Estimates for ideal, clean interfaces

AlAs (110)/BaCu₂O₂ (100) | surrogate r2SCAN+rVV10 | work of separation: 0.67 J/m²
PtSn (10-10)/CaAgAs (10-10) | surrogate r2SCAN+rVV10 (remark: this method failed a lab check: work of separation) | work of separation: 1.46 J/m²
PbSe (100)/K₂SnCl₆ (100) | surrogate r2SCAN+rVV10 | work of separation: 0.19 J/m²
Ni₂B (101)/Ti₂InN (0001) | surrogate r2SCAN+rVV10 | work of separation: 5.11 J/m²
rhombohedral BaTiO₃ (11-20)/BaMoO₄ (001) | surrogate r2SCAN+rVV10 | work of separation: 0.84 J/m²
HgPo (100)/TiRu (110) | surrogate r2SCAN+rVV10 | work of separation: 2.53 J/m²
VFeSb (110)/CsH (100) | surrogate r2SCAN+rVV10 | work of separation: 1 J/m²
P63/mmc Ti2AlN(0001) on Fm-3m LaS(100) | surrogate r2SCAN+rVV10 | work of separation: 2.1 J/m²
ScPt₃ (100)/CdP₂ (100) | surrogate r2SCAN+rVV10 (remark: this method failed a lab check: work of separation) | work of separation: 2.09 J/m²
Im-3m W(111) on Fd-3m LaRu2(111) | surrogate r2SCAN+rVV10 | work of separation: 3.98 J/m²
Nb (100)/Rh (100) | surrogate r2SCAN+rVV10 | work of separation: 5.32 J/m²
CuPd (110) on top of wurtzite-type AlN (10−10) | surrogate r2SCAN+rVV10 (remark: this method failed its lab check) | work of separation: 2.47 J/m²
Pa (110)/Zr₃Si (100) | surrogate r2SCAN+rVV10 | work of separation: 3.4 J/m²
I-4 ZnIn2Se4(100) on Pmc21 InGaN2(100) [wurtzite (11-20)] | surrogate r2SCAN+rVV10 | work of separation: 0.63 J/m²
Mo₃Ge (100)/ScN (100) | surrogate r2SCAN+rVV10 (remark: this method failed a lab check: work of separation) | work of separation: 2.03 J/m²
Fm-3m K2O(111) on F-43m GaP(110) | surrogate r2SCAN+rVV10 | work of separation: 0.38 J/m²
TiAl (001)/KNdS₂ (0001) | surrogate r2SCAN+rVV10 (remark: this method failed a lab check: work of separation) | work of separation: 0.49 J/m²
Im-3m Li(111) on Cmcm TiSi2(010) | surrogate r2SCAN+rVV10 | work of separation: 2.32 J/m²
P42/mnm IrO2(101) on P63/mmc Re(10-10) | surrogate r2SCAN+rVV10 | work of separation: 4.4 J/m²
Na (100)/TiC (100) | surrogate r2SCAN+rVV10 | work of separation: 0.86 J/m²
Mo₂N (001)/SrGa₄ (103) | surrogate r2SCAN+rVV10 | work of separation: 2.43 J/m²
Ag (001) on top of Sn-terminated orthorhombic perovskite-type CaSnO₃ (010) | surrogate r2SCAN+rVV10 (remark: this method failed a lab check: a work of adhesion's change between two substrates) | work of separation: 1.22 J/m²
Cu (111)/HfPdSn (100) | surrogate r2SCAN+rVV10 (remark: this method failed a lab check: work of separation) | work of separation: 2.55 J/m²
PtSn (10-10)/BaSrTi₂O₆ (100) [perovskite (110)] | surrogate r2SCAN+rVV10 (remark: this method failed a lab check: work of separation) | work of separation: 1.07 J/m²